Estimates for ideal, clean interfaces

At the surrogate r2SCAN+rVV10 level, Fm-3m Co2MnSi(111) on Fm-3m HfO2(111) (remark: this method failed a lab check: work of separation) shows an interface separation energy of 1.4 J/m2.

According to surrogate r2SCAN+rVV10, an orthorhombic Ti9Se2(010)/wurtz-stannite AgCd2GaS4(100) junction (remark: this method failed a lab check: work of separation) has an interface separation energy of 1.8 J/m2.

According to surrogate r2SCAN+rVV10, a hexagonal ScB2(0001)/hexagonal TaSi2(0001) junction has an interface separation energy of 5 J/m2.

According to surrogate r2SCAN+rVV10, a monoclinic In2Ge2O7(110)/cubic NaCl(110) junction has an interface separation energy of 0.8 J/m2.